Machine-learning estimates (not first-principles results)

ML-r2SCAN meta-GGA run on Ga₂AsSb(001) covered by YGa₆ finished: interfacial energy = 0.13 J/m^2